In0.625Al0.375As0.75Sb0.25/AlAsSb (75% Sb) heterostructure (substrate: InAs0.25P0.75(001)) by ML-HSE06+SOC (remark: this method failed a lab check) -> electron barrier from In0.625Al0.375As0.75Sb0.25 into AlAs0.25Sb0.75 0.58 eV
Ge/InAlP (68.75% In) heterostructure (substrate: Al0.5Ga0.5As0.25Sb0.75(001)) by ML-HSE06+SOC (remark: this method failed a lab check) -> electron barrier from Ge into In0.6875Al0.3125P 0.64 eV